Estimates, from a fitted model

Columns: ML-estimated thermal conductivity k [W/(m K)]; ML-estimated bulk modulus [gigapascals]; ML-estimated highest phonon frequency [cm⁻¹]; ML-estimated linear thermal expansion coefficient [10⁻⁶/K]; ML-estimated Debye temperature [kelvins]
NaGdW2Se8 1.2, 36.8, 317, 14.7, 170
Dy₆Cu₆Ge₅S₂₃ 1.3, 60, 401, 10.0, 288
KTlCl2 0.76, 18.1, 133, 33.5, 155
calcium samarium bismuth oxide (Ca₄SmBi₃O₁₀) 1.3, 68, 663, 11.4, 316
CeBiS2Br2 0.63, 30.5, 301, 17.7, 181
SrSbPbS3F 0.72, 35.3, 371, 17.2, 211
Pb2Pt 24, 85, 118, 15.5, 149
CsSbI₄ 0.30, 10.9, 162, 36.2, 103
ZnSnP₀.₄₇As₁.₅₃ 2.8, 64, 334, 7.7, 292
NiS3 6.8, 49.8, 507, 15.8, 356
cadmium beryllium telluride (Cd₀.₉₈Be₀.₀₂Te) 3.3, 42.2, 240, 5.5, 160
sodium samarium ruthenium oxide (Na₃Sm₁₄Ru₆O₃₆) 1.9, 146, 728, 10.1, 407
scandium potassium tungsten oxide (ScKW₂O₈) 2.9, 51, 971, 10.0, 290
Mn₀.₉₇Fe₀.₀₂Mg₀.₀₀₄₇Zn₀.₀₀₀₃CO₃ 4.6, 112, 1443, 12.5, 522
tantalum titanium bismuth sulfide (TaTiBiS₆) 1.5, 42.9, 412, 14.0, 235
potassium strontium antimonide (KSrSb) 1.4, 25.3, 148, 21.6, 201
lanthanum chromium oxide (La₆Cr₂O₁₀) 2.7, 120, 601, 11.2, 356
barium cobalt phosphide (BaCo₆P₄) 8, 142, 418, 10.9, 436
Ba8Bi4Cu2S 0.74, 29.3, 188, 19.2, 152
Ge₂₅.₇Si₀.₃H₁₆ 5.3, 27.9, 1418, 16.2, 266
Hf₀.₉₈Mo₀.₀₂PdSn intermetallic 5.8, 125, 195, 9.3, 306
aluminum silver sulfide (Al₅AgS₈) 2.3, 52, 516, 9.1, 341
bismuth copper sulfide (BiCuS) 1.1, 41.1, 314, 11.6, 154
LiNi₀.₉₄Mn₀.₀₆PO₄ (Pnma, #62) 4.0, 97, 1156, 12.5, 631
GdGe₀.₀₆Ga₁.₉₄ (P6/mmm, #191) 13, 73, 261, 14.3, 292
KCaCl3 1.9, 23.7, 266, 29.3, 253
Er₃Si₆N₁₁ 8.0, 174, 1075, 4.1, 633
AgFeSO 3.6, 68, 566, 8.3, 238
Li2.99K0.01As 4.1, 30.1, 439, 23.2, 471
zinc cadmium selenide (Zn₀.₄₉Cd₀.₅₁Se) 3.6, 57, 218, 6.1, 218
La0.98Ga0.02VO4 (I41/amd) 7.5, 103, 873, 4.3, 370
TlSbO₂ 2.0, 26.8, 573, 15.7, 181